Approximate values: calculated results with some random noise added.

Property: valence offset (film less substrate); system: a film of MgMoO4(010) on BeSiN2(010); approximate r²SCAN+rVV10 with HSE06 band edges value: about -1.0 eV.
Using approximate r²SCAN+rVV10 with HSE06 band edges, we find that the valence offset (film less substrate) for R-3c InBO3(10-14) on Fd-3m C(100) is -2.43 eV.
According to approximate r²SCAN+rVV10 with HSE06 band edges, the valence offset (film less substrate) for a film of RbAgO(101) on Nb2O5(100) equals about 3.3 eV.
In approximate r²SCAN+rVV10 with HSE06 band edges, the valence offset (film less substrate) associated with a film of ScPO4(110) on CaGe2O5(10-1) is about -0.4 eV.
Entry for a film of Sr3Ti2O7(001) on AlP(100): approximate r²SCAN+rVV10 with HSE06 band edges valence offset (film less substrate) = -3.53 eV.
Property: valence offset (film less substrate); system: a film of NbBO4(110) on cubic GeTe(100); approximate r²SCAN+rVV10 with HSE06 band edges value: -4.03 eV.
Result for a film of ScN(100) on MgS(100), approximate r²SCAN+rVV10 with HSE06 band edges level, valence offset (film less substrate): about 0.63 eV.
Question: For a film of GaSb(110) on Sc2Se3(001), what is the valence offset (film less substrate) in approximate r²SCAN+rVV10 with HSE06 band edges? Answer: 0.47 eV.
With exchange and correlation described by approximate r²SCAN+rVV10 with HSE06 band edges, the valence offset (film less substrate) for a film of CdTe(111)B on rhombohedral MoS2(0001) is about 0.5 eV.
The table lists the approximate r²SCAN+rVV10 with HSE06 band edges valence offset (film less substrate) for a film of Ba2TiO4(10-1) on RbErO2(10-14) (remark: 4f levels left out) as -1.4 eV.
